Calculated results with some random noise added

wurtzite GaN (space group #186), Mn atom occupying a Ga lattice site neighboring a native N interstitial (Mn<sub>Ga</sub>–N<sub>i</sub>) by approximate HSE06 => transition level above valence band (0/-1) 1.94 eV